Provenance: each value below was estimated by a machine-learned model emulating the named method, and none was calculated or measured. Some random noise has been added.

If ML-DFT (r2SCAN) is used for the HfN/Si(001) interface with tantalum at an interstitial site (remark: an idealized interface), the resulting bulk-to-interface segregation energy is -2.6 eV.
Property: interfacial segregation energy; system: substitutional phosphorus on the Ge site sitting between the W film and the Ge(111) surface (remark: an idealized interface); ML-DFT (r2SCAN) value: -1.7 eV.
Method: ML-DFT (r2SCAN); property: relaxed separation energy per unit area; structure: a film of Ni(111) on Y2O3(110) with magnesium impurities at 8.8e14 cm⁻² at the interface (remark: not checked against measurements); value: about 1.2 J m-2.
Applied to a single beryllium atom replacing Si at the interface of ZrSi on Si(110) (remark: an idealized interface), ML-DFT (r2SCAN) gives the bulk-to-interface transfer energy (dopant energy at the best interface site minus that in the semiconductor) as -2.4 eV.
Going by ML-DFT (r2SCAN), the bulk-to-interface transfer energy (dopant energy at the best interface site minus that in the semiconductor) for Pt on Si(001) with one antimony atom in place of a host Si atom at the interface (remark: an idealized interface) should be -0.9 eV.
If you need the pair binding energy for neutral pair from neutral constituents (> 0 is attractive) for substitutional carbon on the aluminum site next to a hydrogen interstitial in AlAs, ML-hybrid DFT (HSE06) gives 2.1 eV.
With exchange and correlation described by ML-hybrid DFT (HSE06), the pair binding energy (neutral charge states, negative if unbound) for ML MoSe2 containing hydrogen substituting for Se and an extra vanadium atom on the monolayer as nearest neighbours is 2.24 eV.
With ML-DFT (r2SCAN), the segregation energy per atom (most stable interface position minus a position inside the semiconductor) for an interface between PtIn2 (relaxed from COD 9009697) and Ge(001) containing an extra vanadium atom between lattice sites (remark: an idealized interface) is -3.1 eV.
Property: relaxed separation work (lower of the values for leaving the impurity on the film or on the substrate); system: β-silicon nitride-structured Si3N4(0001) covered first with 5.3 atoms/nm² of carbon and then with Sn(100) (remark: not checked against measurements); ML-DFT (r2SCAN) value: 0.50 J m-2.
System: interstitial Cu next to interstitial Mo in Si2N2O (Cmc21); functional: ML-hybrid DFT (HSE06); binding energy (positive if they attract) (between neutral defects): 0.5 eV.
The predicted binding energy E_b (positive means attraction) for neutral pair from neutral constituents for the Pt_i-Ag_W associate in 2H-WSe2 (P6_3/mmc, no. 194), using ML-hybrid DFT (HSE06), is about 2.5 eV.
For an extra sodium atom between lattice sites where LaC2 meets Si(001) (remark: an idealized interface), the ML-DFT (r2SCAN) dopant segregation energy is -0.5 eV.
Applied to CuPd(110)/rutile-structured GeO2(110) with 1.3e15 atoms/cm² of fluorine between film and substrate (remark: this method failed a lab check: a work of adhesion's change between two substrates), ML-r2SCAN+rVV10 gives the relaxed work of separation (impurity left on the energetically preferred surface) as 1.3 J m-2.
For Au(111) on YOF(0001) with fluorine impurities at 1.0e15 cm⁻² between them (remark: this method failed a lab check: a work of adhesion's change between two substrates), ML-r2SCAN+rVV10 gives the relaxed interfacial work of separation as 1.2 J m-2.
ML-hybrid DFT (HSE06) puts the complex binding energy for neutral defects (positive = bound) for a molybdenum–titanium defect pair (Mo_i–Ti_Si) in Si-I at 1.4 eV.
In the case of a vacancy–tungsten defect pair (V_Hf–W_Hf) in hafnon (hafnium silicate), the E_bind for neutral pair from neutral constituents (> 0 is attractive) from ML-hybrid DFT (HSE06) is 4.00 eV.
